Values estimated by a neural network for possibly hypothetical materials

Calculations on cubic Rh8CoS8 (rhodium cobalt sulfide) [Fm-3m] with ML-r2SCAN yield a reflectivity (550 nm) of 54.2 %.
With ML-r2SCAN, we obtain for Zn3Ni2Ge [Cmmm] a reflectivity (550 nm) of 53.5 %.
With ML-r2SCAN, we obtain for monoclinic YNi2GeP [Cm] a reflectivity (550 nm) of 44.8 %.
With ML-r²SCAN+rVV10, we obtain for orthorhombic Zr4PTe3 [Cmmm] a reflectivity (550 nm) of 42.8 %.
Calculations on monoclinic La8Y2Mg intermetallic [C2/m] with ML-r2SCAN yield a reflectivity (550 nm) of 68.4 %.
With ML-r2SCAN, we obtain for hexagonal Ca3Y3B4 (calcium yttrium boride) [P63/mmc] a reflectivity (550 nm) of 45.0 %.
With ML-r2SCAN, we obtain for monoclinic ReMn3As4 (rhenium manganese arsenide) [Pm] a reflectivity (550 nm) of 47.9 %.
With ML-r2SCAN, we obtain for tetragonal Sr2Au4In3Ge (strontium gold indium germanide) [P-4m2] a reflectivity (550 nm) of 69.6 %.
Calculations on Al3MgO [Cmcm] with ML-r2SCAN yield a reflectivity (550 nm) of 70.7 %.
With ML-r2SCAN, we obtain for MnCu6Au5 [Immm] a reflectivity (550 nm) of 61.2 %.
Calculations on tetragonal Pd12AlBi3 intermetallic [I-42d] with ML-r2SCAN yield a reflectivity (550 nm) of 63.7 %.
Calculations on tetragonal ScMgZn2 intermetallic [P4/mmm] with ML-r2SCAN yield a reflectivity (550 nm) of 49.6 %.
With ML-r2SCAN, we obtain for orthorhombic Y2Ir3Si4 (yttrium iridium silicide) [Cmce] a reflectivity (550 nm) of 44.8 %.
Calculations on Co2TiIn [Fm-3m] with ML-r2SCAN yield a reflectivity (550 nm) of 52.1 %.
With ML-r2SCAN, we obtain for tetragonal Zr2BeZn2Ge2As2Rh8 [P4/mbm] a reflectivity (550 nm) of 51.3 %.
With ML-r2SCAN, we obtain for CaScMg2Au4 [R-3m] a reflectivity (550 nm) of 61.8 %.
Calculations on orthorhombic Sr6Cu4AgPt3 intermetallic [Pbam] with ML-r2SCAN yield a reflectivity (550 nm) of 46.6 %.
Calculations on cubic Sr2Ca6Ni intermetallic [Fm-3m] with ML-r2SCAN yield a reflectivity (550 nm) of 66.0 %.
Calculations on orthorhombic Sc2TiNi2 intermetallic [Immm] with ML-r2SCAN yield a reflectivity (550 nm) of 53.4 %.
Calculations on trigonal YZrCu2Si2 (yttrium zirconium copper silicide) [P-3m1] with ML-r2SCAN yield a reflectivity (550 nm) of 46.5 %.
With ML-r2SCAN, we obtain for hexagonal W3Pt2Bi3 intermetallic [P-62m] a reflectivity (550 nm) of 54.7 %.
Calculations on tetragonal Y2ZrZnNiTeSe7 [I-4m2] with ML-r2SCAN yield a reflectivity (550 nm) of 31.2 %.
Calculations on rhombohedral BaLa2Sb2 (barium lanthanum antimonide) [R-3m] with ML-r²SCAN+rVV10 yield a reflectivity (550 nm) of 34.1 %.
With ML-r2SCAN, we obtain for tetragonal Sb3CuAg4 [I4/m] a reflectivity (550 nm) of 59.4 %.
With ML-r2SCAN, we obtain for Ce3Cu4Ni2SbN3 [R-3m] a reflectivity (550 nm) of 45.3 %.
With ML-r²SCAN+rVV10, we obtain for trigonal Zr2ZnAgF (zirconium zinc silver fluoride) [P-31m] a reflectivity (550 nm) of 53.1 %.
Calculations on rhombohedral Zr4Sc3Ga2Te6 (zirconium scandium gallium telluride) [R-3m] with ML-r²SCAN+rVV10 yield a reflectivity (550 nm) of 40.5 %.
Calculations on orthorhombic AlPd8Sn2 intermetallic [Immm] with ML-r2SCAN yield a reflectivity (550 nm) of 60.2 %.
With ML-r2SCAN, we obtain for hexagonal YMg3Cu3 intermetallic [P63/m] a reflectivity (550 nm) of 69.6 %.
Calculations on orthorhombic YV8SiPt12W2 [Pnma] with ML-r2SCAN yield a reflectivity (550 nm) of 58.2 %.
With ML-r2SCAN, we obtain for monoclinic Sr2PtCu intermetallic [P21/m] a reflectivity (550 nm) of 44.7 %.
With ML-r2SCAN, we obtain for tetragonal Hf5Pb2H4 (hafnium lead hydride) [I4/mmm] a reflectivity (550 nm) of 50.2 %.